Surrogate-model predictions

surrogate r²SCAN+rVV10 run on V6Si5(011) on a GdGaO3(001) substrate (remark: this method failed a lab check: work of separation) finished: work of interfacial separation = 1.79 J/m2
surrogate r²SCAN+rVV10 run on YCo5(0001) on a Ni(100) substrate finished: work of interfacial separation = 4.22 J/m2
surrogate r²SCAN+rVV10 run on K(110) on a Mo2B(211) substrate finished: work of interfacial separation = 1.1 J/m2
surrogate r²SCAN+rVV10 run on Al(100) on a ThTe(110) substrate finished: work of interfacial separation = 1.66 J/m2
surrogate r²SCAN+rVV10 run on Ba5Nb4O15(0001) on a MgBe2N2(0001) substrate finished: work of interfacial separation = 0.92 J/m2
surrogate r²SCAN+rVV10 run on Ta3AlC2(0001) on a LaVO4(010) substrate (remark: this method failed a lab check: work of separation) finished: work of interfacial separation = 1.95 J/m2
surrogate r²SCAN+rVV10 run on BaNb4O6(001) on a TiO(201) substrate finished: work of interfacial separation = 1.97 J/m2
surrogate r²SCAN+rVV10 run on Ca4As2O(001) on a Tl2PtCl6(100) substrate finished: work of interfacial separation = 0.48 J/m2
surrogate r²SCAN+rVV10 run on Zr2Si(101) on a Zn(10-10) substrate finished: work of interfacial separation = 2.86 J/m2
surrogate r²SCAN+rVV10 run on I41md NbP(101) on I4/mmm NbPd3(101) finished: work of interfacial separation = 4.25 J/m2
surrogate r²SCAN+rVV10 run on Mo2N(100) on a Li3As(0001) substrate (remark: this method failed a lab check: work of separation) finished: work of interfacial separation = 1.35 J/m2
surrogate r²SCAN+rVV10 run on Na(100) on a Ti6Ge5(010) substrate finished: work of interfacial separation = 1.1 J/m2
surrogate r²SCAN+rVV10 run on Pmn21 TaIrTe4(001) on Pm-3m FeRh(110) finished: work of interfacial separation = 1.28 J/m2
surrogate r²SCAN+rVV10 run on Cr(110) on top of WSi2(001) (molybdenum disilicide type) (remark: this method has passed no lab check, and failed one on pairs that react) finished: work of separation (WoS) = 4.01 J/m2
surrogate r²SCAN+rVV10 run on VTc(100) on a SiC(110) [F-43m] substrate (remark: this method failed a lab check: work of separation) finished: work of interfacial separation = 4.83 J/m2
surrogate r²SCAN+rVV10 run on HoMg(100) on a K2S(110) substrate (remark: this method failed a lab check: work of separation) finished: work of interfacial separation = 0.79 J/m2